Estimates from a network trained on simulations for known or invented materials.

Task: estimate the ML-r²SCAN+U result for V4Sc2O9 (Cm, #8).
Answer: mean electron mass 14.5 electron masses

Task: estimate the ML-DFT-r2SCAN result for Sr11Te3C13 (Cmmm).
Answer: mean electron mass 0.74 electron masses

Q: What does ML-DFT-r2SCAN give for Ba2MgB2Se6 (P1)?
A: The mean electron mass is 1.01 electron masses.

Q: What does ML-DFT-r2SCAN give for Al13Tl3S21 (Cm, #8)?
A: The mean electron mass is 1.97 electron masses.